Estimates, from a fitted model

Here, Lu3Al2 has an ML-estimated melting point of 1369 kelvins.